Values estimated by a neural network for materials that may not exist

At the ML-r2SCAN+D3 level, amorphous Te$_{69}$Se$_{31}$ (remark: a learned potential made the glass) shows a formation energy of 0.10 eV/atom.